Provenance: each value below was estimated by a machine-learned model emulating the named method, and none was calculated or measured. Some random noise has been added.

Based on estimated DFT-HSE06, the total binding energy (fully separated minus clustered, neutral charge states throughout) for the MgBi3V cluster in diamond cubic Si (Fd-3m) is estimated at 7.90 eV.
Here the binding energy (positive if they attract) (between neutral defects) for Si on Ge's site next to Y on Ge's site in diamond-cubic Ge (Fd-3m) is given by estimated DFT-HSE06 as 0.0 eV.
In this work, the association energy (neutral defects, positive if bound) for Ti_Si-Ti_Si in Si at the estimated DFT-HSE06 level is 2.04 eV.
When Pt on Ge's site next to Re on Ge's site in diamond-cubic Ge (Fd-3m) is treated with estimated DFT-HSE06, the Eb for neutral pair from neutral constituents (positive = bound) is 0.35 eV.
Based on estimated DFT-HSE06, the binding energy of the complex for neutral defects (> 0 is attractive) for the lithium–carbon complex (Li_i–C_i) in silicon-I is estimated at 0.8 eV.
Within estimated DFT-HSE06, the complex binding energy (neutral pair from neutral constituents, positive = bound) for an Au–Sn defect pair (Au(i)–Sn(Si)) in Si-I comes to 0.1 eV.
